We used a machine-learned model to estimate what the named method would give for every value below; these are not calculations or measurements. Some random noise has been added.

Q: What is the estimated r2SCAN best-site segregation energy for CaGe (CrB type) on silicon(100) with one cobalt atom in an interstitial position at the interface (remark: an idealized interface)? A: -1.4 eV.
Result for the (Au_i + B_i) complex in alpha-quartz SiO2, estimated HSE06 level, pair binding energy (neutral defects, energy released on pairing): 3.0 eV.
Turning to one sulfur atom in an interstitial position at the plane of contact between a-La$_{0.8}$Si$_{0.2}$O$_{1.6}$ and silicon(100) (remark: an idealized interface; a learned potential made the glass), the estimated r2SCAN interface segregation energy (lowest-energy interface site minus semiconductor bulk site) amounts to -4.1 eV.
For a vacancy with two N on neighbouring lattice sites in diamond cubic Si (Fd-3m) after capturing interstitial carbon, the neutral-interstitial binding energy at the estimated HSE06 level of theory is 2.40 eV.
For an extra chlorine atom between lattice sites in the interfacial region of dinickel silicide/germanium(100) (remark: an idealized interface), the energy of segregation (dopant at the optimal interface site minus dopant in the semiconductor) expected from estimated r2SCAN is -2.2 eV.
The estimated r2SCAN result for the dopant segregation energy (positive if the dopant prefers the semiconductor interior to every interface site) of an interface between copper monotelluride and silicon(100) containing indium at a site normally held by Si (remark: an idealized interface) is about -1.7 eV.
Checked the estimated HSE06 Eb (neutral pair from neutral constituents, isolated defects minus complex) for the La–Li complex (La_B–Li_i) in cubic boron nitride (F-43m) and got 0.6 eV.
